Machine-learning estimates, not calculations

crystal, symmetry, case, method, result
monoclinic HfO2, "P2_1/c, #14", substitutional In on the Hf site adjacent to substitutional Be on the Hf site, surrogate HSE06 hybrid DFT, "E_bind (Be_{Hf}^+1 + In_{Hf}^0 -> (Be_{Hf}–In_{Hf})^+1, positive means attraction) 1.18 eV"
4H-SiC, -, F in an interstitial position adjacent to substitutional S on the Si site, ML-estimated HSE06 hybrid DFT, "E_bind (S_{Si}^0 + F_{i}^-1 -> (S_{Si}–F_{i})^-1, positive means attraction) 0.76 eV"